Within ML-DFT-r2SCAN, Sc₃Ni₄Pd₈In (space group I4/mmm, No. 139) is found to have an interband ε2 (3 eV) of 14.8.

Ta₆GaFe (space group I4/mmm, No. 139) was studied in ML-DFT-r2SCAN, where its cohesive energy equals 6.98 eV/atom.

LiTlTe (space group P4/nmm, No. 129) was studied in ML-r2SCAN+rVV10 shifted to the HSE06 gap, where its predicted onset above band gap equals 0.465 eV.

Within ML-DFT-r2SCAN, AgCrTlS₄ (space group Cm, No. 8) is found to have a Poisson ratio of 0.342.

La₄CoCu₃ (space group P4/mmm, No. 123) was studied in ML-DFT-r2SCAN, where its daylight through a 10 nm film equals 26.4 %.

ordered Zr₀.₂₅Ti₀.₇₅Sc₂Se (space group Cmcm, No. 63) was studied in ML-DFT-r2SCAN, where its width of hyperbolic range equals 0.000 eV.

a-GeTeSe (atomic ratio Ge:Te:Se = 17:10:73) was studied in ML-r2SCAN+rVV10 (remark: a learned potential made the glass), where its mean coordination equals 2.3.

Within ML-r2SCAN+rVV10, ordered Sn₁.₅Si₀.₅Bi (space group Immm, No. 71) is found to have a permittivity at 633 nm (ε1) of -29.3.

BaLaAgTe₂S (space group Cmcm, No. 63) (at 300 K) was studied in ML-r2SCAN+rVV10, where its four phonon percent of heat carrying phonons scattering equals 8.7.

Within ML-r2SCAN+U, ZnCd₂(VO₄)₂ (space group C2/c, No. 15) is found to have a predicted least direct gap of 3.22 eV.

Within ML-DFT-r2SCAN, MgMn₂ (space group P6₃/mmc, No. 194) is found to have a reflectance (633 nm) of 60.0 %.

Na₂PaO₂(BO₃) (space group Cmcm, No. 63) was studied in ML-r2SCAN+U, where its mean phonon frequency equals 386 cm-1.

Within ML-r2SCAN+U and HSE06, MnYMo2O8 (space group I-4) is found to have an elastic constant (C33) of 158 GPa.

Within ML-DFT-r2SCAN, La₃Ga₃Mg₂ (space group Cmcm, No. 63) is found to have a reflectance (633 nm) of 56.7 %.

Within ML-r2SCAN+rVV10, BeMgZn₂P₈ (space group C2, No. 5) is found to have a cohesive energy of 3.44 eV/atom.

La₂ScRh₄Ga₃ (space group P4̄m2, No. 115) was studied in ML-DFT-r2SCAN, where its unscreened plasma energy of free electrons equals 3.19 eV.

Within ML-DFT-r2SCAN, Ca₂PdCuNb₄ (space group R3̄c, No. 167) is found to have a Poisson ratio of 0.340.

Ba₂La₂CuW₂O₁₂ (space group R3̄m, No. 166) was studied in ML-r2SCAN+U, where its magnon bandwidth equals 7.1 meV.

Nd on Ca's site in CaSnSiO5 (space group C2/c) (in the growth that favours it most) was studied in ML-r2SCAN with HSE06 band edges (remark: further charges may be stable), where its formation energy with Fermi level at valence band top (charge -1) equals 6.70 eV.

Within ML-DFT-r2SCAN, CdInAgW₃O₁₂ (space group Pmn2₁, No. 31) is found to have a Poisson ratio of 0.336.

FrIn₃Cl₈ (space group P3̄m1, No. 164) was studied in ML-r2SCAN+rVV10, where its hole mass (in the ab plane) equals 4.4 m_e.

TmCrO3 (space group Pnma) was studied in ML-r2SCAN+U, where its electron mass (along c) equals 1.90 m_e.

Within ML-DFT-r2SCAN, BaHf₆N₈ (space group P2/m, No. 10) is found to have a hydrostatic bulk modulus of 163 GPa.

Within ML-r2SCAN+rVV10, SrZrSe₃ (strontium zirconium selenide) (space group P6₃/mmc, No. 194) is found to have a wavelength (dip in reflectance) of 533 nm.

NaNAl2 (space group P212121) was studied in ML-r2SCANh, where its predicted band gap with spin-orbit coupling equals 0.41 eV.

BaScAgTe3 (space group Cmcm) was studied in ML-DFT-r2SCAN, where its hole polaron mass equals 0.38 m_e.

K2Ga2SiSn2Cl14 (space group C2) was studied in ML-r2SCAN+rVV10, where its electron mass (along c) equals 2.22 m_e.

Ca7Zr3Cd2Ga3Ni13 (space group P-3m1) was studied in ML-DFT-r2SCAN, where its Curie Weiss temperature equals 34 K.

CrCd₂TaO₆ (space group R3, No. 146) was studied in ML-r2SCAN+U, where its distance to the next conduction band of its spin equals 0.60 eV.

Within ML-DFT-r2SCAN, LaHf₂V₂Fe₁₄ (space group I4mm, No. 107) is found to have an interband ε2 (1.5 eV) of 32.2.

Within ML-DFT-r2SCAN, Na₈TiZn₃Ge₆RuO₂₄ (space group C2/c, No. 15) is found to have a predicted least direct gap of 0.96 eV.

Al₃In₃HPbN₂ (space group Pm, No. 6) was studied in ML-r2SCAN+rVV10, where its Poisson ratio equals 0.302.